Surrogate-model predictions

hexagonal BN, nearest-neighbour configuration of the Ba-on-B substitution and a single Co interstitial by estimated HSE06 => binding energy of the pair in charge state -1 1.42 eV
diamond-cubic Ge (Fd-3m), Ga-on-Ge substitution as a nearest neighbour of one Fe atom in an interstitial position by ML-HSE06 => binding energy (positive if they attract) (Fermi level at the valence band's top) 0.53 eV